README: all listed values are machine-learned estimates of what the stated method would give and should not be cited as calculations or measurements. Some random noise has been added.

Estimated interfacial work of separation for the Tl(0001)/B-terminated W$_2$B(001) (CuAl2 type) stack with F at an areal density of 4.1 nm^-2 between the layers (remark: not checked against measurements) (ML-DFT (r2SCAN)): 0.86 J m-2.
The entry for Pd(111) deposited over 3.8 atoms/nm² of Mn on RuO$_2$(110) (rutile type) (remark: not checked against measurements) records the ML-DFT (r2SCAN) relaxed work of separation (cost per unit area of detaching the film, with the impurity on the more favourable face) as 1.61 J m-2.
The ML-r2SCAN+rVV10 prediction for the relaxed separation work of Be(0001) bonded to B-terminated TaB$_2$(0001) (aluminium diboride type) with S at a dose of 6.9e14 cm^-2 in between (remark: this method has passed no lab check, and failed one on pairs that react) is about 0.9 J m-2.
The ML-DFT (r2SCAN) data give the relaxed adhesion energy (work per area to split the interface, minimized over which surface keeps the impurity) for TaN-terminated TaN(0001) (ε-TaN structure) covered first with C at a dose of 2.1e14 cm^-2 and then with Na(110) (remark: not checked against measurements) as about 1.6 J m-2.
The short answer is that the ML-DFT (r2SCAN) relaxed adhesion energy (work per area to split the interface, minimized over which surface keeps the impurity) for LaScO$_3$(100) (orthorhombic perovskite type) covered first with a sheet density of 5.5e14 Cl atoms per cm² and then with AgMg(110) (remark: not checked against measurements) is 0.8 J m-2.
Our ML-DFT (r2SCAN) estimate of the relaxed work of separation for an interface holding N at 10.5 atoms per nm² between Ta(110) and BaO-terminated BaTiO$_3$(001) (cubic perovskite type) (remark: not checked against measurements) is 0.8 J m-2.
Here the work of adhesion (energy per area to part the interface into relaxed surfaces, leaving the impurity where the energy is lower) for an interface holding O at an areal density of 1.8 nm^-2 between TiN(001) and Si-terminated V$_3$Si(111) (A15 type) (remark: not checked against measurements) is given by ML-DFT (r2SCAN) as about 1.4 J m-2.
Checked the ML-r2SCAN+rVV10 relaxed film-substrate work of separation for SnO$_2$(110) (rutile type) covered first with 9.3 atoms of F per square nanometre and then with Au(111) (remark: this method failed a lab check: a work of adhesion's change between two substrates) and got about 1.96 J m-2.
